According to ML-r2SCAN+rVV10, amorphous Ta38Hf36Ti16Cu10 oxide (remark: a learned potential made the glass) has a ρ of 7.74 g/cm³. According to ML-r2SCAN+U, Mn2Sb2Te3W3O26 in P-3m1 (T/K = 300) has a phonon thermal conductivity of the isotopically pure crystal of 7.1 W m⁻¹ K⁻¹.